* Pa-3 MgTe2(100) on Fm-3m GeTe(100): ML-r2SCAN+rVV10 with HSE06 band edges valence band lineup (MgTe2 measured from GeTe) -1.0 eV
* KMg2ScO4 (space group P2/m): ML-r2SCAN+rVV10 electron effective mass m* 1.0 m0
* Hf5ScNb3Fe3C12 (space group R-3m): ML-r2SCAN meta-GGA predicted band gap 0.0 eV
* amorphous SiO2/HfO2 with an oxide layer of 75% U and 25% Be: ML-r2SCAN meta-GGA (remark: a learned potential made the glass; this method failed a lab check; the HfO2 is largely crystalline) ΔVT -0.14 V
* amorphous Ga53S35Se12: ML-HSE06 hybrid DFT (remark: a learned potential made the glass) predicted Eg excluding tail states 2.7 eV
* ordered TiSn0.25Si0.75 (space group P63/mmc), (20-21) slab: ML-r2SCAN meta-GGA E_surf 1.6 J/m^2
* La4ReBr5 (space group C2/m): ML-HSE06 hybrid DFT predicted band gap 0.0 eV
* Y16Mo15O48Te (space group P-1), Y and Mo on each other's sites, charge: 0: ML-r2SCAN+U ΔE for site exchange of a nearby atom pair 1.8 eV
* P63/mmc Ru(10-10) deposited on P-3m1 MgAl2C2(0001): ML-r2SCAN+rVV10 (remark: this method failed a lab check) interface separation energy 2.7 J/m^2
* Ba5Nb2O9(O2) (space group C2/c): ML-HSE06 hybrid DFT predicted band gap 4.3 eV
* AgScO2 (space group R-3m), N_O center: ML-r2SCAN with HSE06 band edges (remark: further charges may be stable) trap level Et − Ev (0/1-) 1.1 eV
* Ga2Mo3O12 (gallium molybdate) (space group Pbcn), Zn_Ga center, at the allowed chemical potentials that minimize its formation energy: ML-r2SCAN with HSE06 band edges (remark: further charges may be stable) defect formation enthalpy with the Fermi energy at midgap 0.8 eV